Machine-learning estimates, not calculations

Formula	Method	Remark	Work of separation [J/m²]
Cu(110) (Fm-3m) on a SnTe(100) (Fm-3m) substrate	surrogate r²SCAN+rVV10	this method failed a lab check: work of separation	1.7
Fm-3m Co2FeSi(110) on P4/mmm MnAl(001)	surrogate r²SCAN+rVV10	-	3.9
Pm-3m CuAu3(100) on P63/mmc Ru2B3(10-12)	surrogate r²SCAN+rVV10	-	3.6
Bi<sub>2</sub>Ir<sub>2</sub>O<sub>7</sub>(111) (Fd-3m) on a Ti<sub>5</sub>Si<sub>3</sub>(0001) (P6<sub>3</sub>/mcm) substrate	surrogate r²SCAN+rVV10	-	4.4
Ba<sub>3</sub>P<sub>2</sub>O<sub>8</sub>(0001) (R-3m) on a Zn<sub>2</sub>V<sub>2</sub>O<sub>7</sub>(110) (C2/m) substrate	surrogate r²SCAN+rVV10	-	0.4
Li(110) on top of CuAl2-type Ta<sub>2</sub>B(101)	surrogate r²SCAN+rVV10	this method has passed no lab check, and failed one on pairs that react	2.3
CuAlS<sub>2</sub>(110) (I-42d) on a BaZnOS(110) (Cmcm) substrate	surrogate r²SCAN+rVV10	-	1.1
PdCoO<sub>2</sub>(01-12) (R-3m) on a LiZn(110) (Fd-3m) substrate	surrogate r²SCAN+rVV10	-	2.6
ScSi(111) (Cmcm) on a Hf<sub>3</sub>Al<sub>3</sub>C<sub>5</sub>(0001) (P6<sub>3</sub>/mmc) substrate	surrogate r²SCAN+rVV10	-	2.2
Ti<sub>5</sub>Te<sub>4</sub>(100) (I4/m) on a CuGaS<sub>2</sub>(110) (I-42d) substrate	surrogate r²SCAN+rVV10	this method failed a lab check: work of separation	0.6
Fm-3m Pb(111) on R-3m Sr2NI(0001)	surrogate r²SCAN+rVV10	this method failed a lab check: work of separation	0.2
Ta<sub>3</sub>B<sub>2</sub>(100) (P4/mbm) on a Sn(110) (I4<sub>1</sub>/amd) substrate	surrogate r²SCAN+rVV10	-	2.9